Mg3BeO4 (Pmn2_1), F_O by ML-HSE06 hybrid DFT (remark: further charges may be stable) => ε(+/0) − E_v 5.61 eV
In2S3 (R-3c), Ti on In's site by ML-DD-RSH-CAM (remark: further charges may be stable) => ε(+/0) − E_v 1.03 eV
BaGa2O4 (P21/c), Ga vacancy by ML-HSE06 hybrid DFT (remark: further charges may be stable) => ε(+/0) − E_v 1.88 eV
Sc2(SeO3)2(SeO4) (P21/c), Cl on O's site by ML-r2SCAN with HSE06 band edges (remark: further charges may be stable) => ε(+/0) − E_v 2.65 eV
BaAs10 (P42/nmc), C on As's site by ML-r2SCAN with HSE06 band edges (remark: further charges may be stable) => ε(+/0) − E_v 0.22 eV
Ca3Si4 (P6_3/m), Si_i by ML-r2SCAN with HSE06 band edges (remark: further charges may be stable) => ε(+/0) − E_v 0.50 eV
Ti3Ag4Se4S5 (P2_1), H_i by ML-HSE06 hybrid DFT (remark: further charges may be stable) => ε(+/0) − E_v 0.79 eV
RbGdTe2 (Fmm2), Rb_i by ML-HSE06 hybrid DFT (remark: further charges may be stable) => ε(+/0) − E_v 1.99 eV